# ML estimates for materials that may not exist

Formula  Space group  Functional  Average volume per atom [Å³ per atom]
MnRh2Cu5  P4/mmm  ML-DFT (r2SCAN)  12.5
BaIn2Ge2As2  P-3m1  ML-r²SCAN+rVV10  28.1
BC₃Y₃  C2/m  ML-DFT (r2SCAN)  15.4
Cr₂GeMg₂O₆  C2/m  ML-r²SCAN+U  10.3
Au₄ScZr  P4/mmm  ML-DFT (r2SCAN)  18.5
Ca₅Se₇  C2/m  ML-hybrid DFT (HSE06)  27.2
Ge3SiS8  P-42m  ML-r²SCAN+rVV10  22.4
Ca4LaIr  P21/m  ML-DFT (r2SCAN)  36.5
B₆CuV₂  P6/mmm  ML-revTPSS  7.85
Al₂BeInSSbSe₃  I4̄  ML-DFT (r2SCAN)  24.7
Au₄GaMn  C2/m  ML-DFT (r2SCAN)  17.1
Au₂Na₄S₃  P2₁/c  ML-DFT (r2SCAN)  22.7